Within ML-r²SCAN, the Sc3CdHg2AsS9 (0001) surface [#146] (from the bulk band edges) is found to have a VBM depth below vacuum of 6.1 eV.
the Sr2GeO4 (100) surface [#62] (from the bulk band edges) was studied in ML-HSE, where its VBM depth below vacuum equals 5.4 eV.